Estimates, from a fitted model

For each compound: ML-estimated static relative permittivity; ML-estimated energy of formation [eV atom⁻¹]; ML-estimated Debye temperature θ_D [K]; ML-estimated modulus of rigidity [GPa]; ML-estimated atomic volume [Å³/atom]
EuZr2C2N6: 16.8 -1.1 383 44.5 13.89
RbCl0.9F0.1: 5.1 -2.3 172 8.0 34.4
YH5S2O8: 6.3 -1.6 345 15.5 10.86
NaS0.2Mo1.8P3O12: 7.4 -2.3 428 30.8 13.21
Sr6Mn5O15: 18.5 -2.6 471 73 12.43
hexagonal BaHf(GeO3)3 (space group P-6c2): 9.2 -2.6 393 43.5 15.17
Zn1.69Cu1.28As1.25P0.75O8: 8.0 -1.7 402 36.5 11.85
MgAgPO4: 8.3 -2.3 452 45.5 11.63
Ca4B3FeS10: 10.6 -1.4 334 22.3 20.3
Sr6Ti4B2O17: 69 -3.3 484 72 12.11
BaTa2Ru2O9: 34.7 -2.4 379 68 12.78
Ba1.98Sr0.02YbNbCe0.018O6.036: 34.6 -3.5 401 71 14.74
Mn6NbBr3O22: 11.6 -1.3 353 27.6 13.89
Ce2MnNiO6: 20.6 -2.9 415 66 11.54
Ru3ZrO8: 24.3 -1.7 526 84 10.83
K4HfFeF11: 7.9 -3.3 316 21.2 15.08
K0.1Ni0.9O: 10.8 -1.3 549 76 9.98
Gd2CdSnO6: 15.1 -2.8 375 60 13.62
Na0.6Ge0.4: 15.8 -0.19 259 12.7 25.8
BaSrIn6Mo2O17: 29.3 -2.2 387 55 13.11
Ca3LaTa3O12: 31.0 -3.4 432 72 13.14
Sn4N2O5: 14.9 -1.3 472 90 12.22
Sr4HoB3O10: 10.5 -3.3 408 40.6 13.54
RbLiMnO2: 11.9 -1.9 333 26.0 14.57